Surrogate-model predictions

- P63mc ZnO(10-10) on P63/mmc LiO(10-10): ML-estimated r2SCAN+rVV10 separation work 0.86 J/m2
- pyrite-type PdAs2(100)/cubic Si(100) stack: ML-estimated r2SCAN+rVV10 (remark: this method failed a lab check: work of separation) separation work 1.84 J/m2
- P6222 NbGe2(0001) on Pm-3m YZn(111): ML-estimated r2SCAN+rVV10 separation work 2.83 J/m2
- fcc Pt(111)/tetragonal CrO2(100) stack: ML-estimated r2SCAN+rVV10 separation work 1.48 J/m2
- P4/mmm TaRu(111) on P4/mbm Ta3B2(111): ML-estimated r2SCAN+rVV10 separation work 4.8 J/m2
- Ca(111) on HfGeO4(112) (scheelite structure): ML-estimated r2SCAN+rVV10 (remark: this method failed a lab check: a work of adhesion's change between two substrates) ideal work of separation (W_sep) 2.65 J/m2
- hexagonal TaSi2(0001)/orthorhombic BaGeO3(001) stack: ML-estimated r2SCAN+rVV10 (remark: this method failed a lab check: work of separation) separation work 0.99 J/m2
- rhombohedral CsICl2(12-32)/half-Heusler VFeSb(110) stack: ML-estimated r2SCAN+rVV10 separation work 1.61 J/m2
- P63/mmc Cr2AlC(0001) on Fm-3m CsF(100): ML-estimated r2SCAN+rVV10 (remark: this method failed a lab check: work of separation) separation work 0.44 J/m2
- D0a TaNi3(010)/cubic Mo3Ga(110) stack: ML-estimated r2SCAN+rVV10 separation work 5.56 J/m2
- hexagonal MgB2(10-11)/cubic Ir(100) stack: ML-estimated r2SCAN+rVV10 separation work 4.43 J/m2
- Pnma Pt3Ge2(001) on Fm-3m Ir2P(100): ML-estimated r2SCAN+rVV10 separation work 3.46 J/m2
- cubic SrMg(100)/tetragonal SnO2(100) stack: ML-estimated r2SCAN+rVV10 (remark: this method failed a lab check: work of separation) separation work 2.55 J/m2
- P21/m MoTe2(001) on Pm-3m Sc3InN(110): ML-estimated r2SCAN+rVV10 separation work 1.59 J/m2
- cubic ThN(111)/orthorhombic AuSn4(001) stack: ML-estimated r2SCAN+rVV10 separation work 2.44 J/m2
- orthorhombic Hf3AlN(010)/cubic HfN(100) stack: ML-estimated r2SCAN+rVV10 separation work 2.8 J/m2
- P21/c NdPO4(010) on Fm-3m LiBr(110): ML-estimated r2SCAN+rVV10 separation work 0.51 J/m2
- fcc Ni(110)/bcc K(111) stack: ML-estimated r2SCAN+rVV10 separation work 1.18 J/m2
- F-43m InP(110) on I4/mmm La2O2Te(103): ML-estimated r2SCAN+rVV10 separation work 0.66 J/m2
- Be(0001) on SiC(11−20) (4H structure): ML-estimated r2SCAN+rVV10 (remark: this method failed its lab check) ideal work of separation (W_sep) 2.45 J/m2
- Fm-3m NaCl(100) on Cmc21 Ca3Ti2O7(100): ML-estimated r2SCAN+rVV10 separation work 0.96 J/m2
- orthorhombic LaYO3(001)/tetragonal ZnSnAs2(110) stack: ML-estimated r2SCAN+rVV10 separation work 1.13 J/m2
- CsCl-type SmRh(100)/hexagonal BaAgSb(10-10) stack: ML-estimated r2SCAN+rVV10 (remark: this method failed a lab check: work of separation) separation work 1.69 J/m2
- monoclinic TaSe3(10-1)/orthorhombic Fe3Al2Si4(001) stack: ML-estimated r2SCAN+rVV10 separation work 1.58 J/m2
- β-Ta2N(10-10)/cubic Cu3NbS4(110) stack: ML-estimated r2SCAN+rVV10 (remark: this method failed a lab check: work of separation) separation work 1.83 J/m2
- cubic PtSn2(111)/cubic SrTl(110) stack: ML-estimated r2SCAN+rVV10 separation work 1.47 J/m2
- fcc Cu(111)/tetragonal Zr5Te4(110) stack: ML-estimated r2SCAN+rVV10 separation work 1.58 J/m2
- fcc Au(100)/cubic Nb3Sn(100) stack: ML-estimated r2SCAN+rVV10 separation work 3.46 J/m2
- rhombohedral AgScO2(0001)/hexagonal MoS2(0001) stack: ML-estimated r2SCAN+rVV10 separation work 0.97 J/m2
- cubic RbI(100)/rhombohedral Sr3P2O8(01-15) stack: ML-estimated r2SCAN+rVV10 separation work 0.54 J/m2
- Fm-3m Ag(111) on Fm-3m Li2O(111): ML-estimated r2SCAN+rVV10 (remark: this method failed a lab check: work of separation) separation work 0.58 J/m2
- CsCl-type PrCd(111)/C40 TaGe2(10-11) stack: ML-estimated r2SCAN+rVV10 separation work 2.77 J/m2